Surrogate-model predictions

formula, space group, system, theory, result
o-HfO2, Pca21, Al_Hf–In_Hf complex, ML-predicted HSE, binding energy of the complex (energy released on pairing) for neutral defects 1.24 eV
θ-Al2O3, -, Mg_Al–W_Al complex, surrogate HSE, binding energy of the complex (energy released on pairing) for Mg_Al^-1 + W_Al^0 → (Mg_Al-W_Al)^-1 0.07 eV